Machine-learning estimates, not calculations

When Mo₅Si₃ (110) (I4/mcm) on a Nb₅Si₃ (110) (I4/mcm) substrate is calculated with ML-estimated r2SCAN+rVV10, the work of separation is 5.6 J/m².
When LaRu₂ (111) (Fd3̄m) on a CoSi₂ (111) (Fm3̄m) substrate is calculated with ML-estimated r2SCAN+rVV10, the work of separation is 3.1 J/m².